A fitted model's guesses for materials that may not exist (not first-principles results):

compound  symmetry  system  method  remark  result
GaAs/In$_{0.1875}$Al$_{0.8125}$P heterojunction (substrate: Si$_{0.75}$Ge$_{0.25}$(001))  -  -  ML-HSE06 + spin-orbit coupling  this method failed a lab check  CBO (In$_{0.1875}$Al$_{0.8125}$P relative to GaAs) -0.3 eV
two-layer GeTa$_2$  -  -  ML-r2SCAN+rVV10  this method failed a lab check  work of adhesion 0.44 J/m2
Bi$_5$PdNb  #63  -  ML-r2SCAN+rVV10  -  estimated band gap E$_g$ 0.0 eV
Zn$_6$Pd$_5$Rh$_3$Te  #25  -  ML-r2SCAN meta-GGA  -  electron-phonon resistivity at 300 K 13 μΩ cm
ordered W$_{0.75}$Mo$_{0.25}$Te$_2$  #187  Zn atom occupying a Te lattice site  ML-r2SCAN+rVV10 with HSE06 band edges  further charges may be stable  (0/+) level relative to the valence band maximum 0.4 eV
Eu deposited on GaSb(110)  -  -  ML-r2SCAN with HSE06 band edges  this method failed a lab check  electron Schottky barrier 0.3 eV
Hf$_4$CuSi$_4$ deposited on GaN(0001)  -  -  ML-r2SCAN with HSE06 band edges  this method failed a lab check  electron Schottky barrier 0.3 eV
CaMn3TlF16  Cc  -  ML-r2SCAN+U  -  ΔH$_f$ -2.7 eV per atom
ReCaO$_3$  #167  -  ML-r2SCAN meta-GGA  -  electronic dielectric permittivity ε$_{el}$ (r2SCAN meta-GGA) 7.6
Hg-doped hcp-Co at 600 K  -  -  ML-r2SCAN meta-GGA  -  Gibbs free energy of grain boundary segregation -0.6 eV
Zn$_3$Nb$_2$  #63  -  ML-r2SCAN meta-GGA  -  average linear thermal expansion coefficient at room temperature 10 ppm/°C
NbEu$_2$ScO$_6$  #14  -  ML-HSE06 hybrid DFT  -  estimated band gap E$_g$ 1.2 eV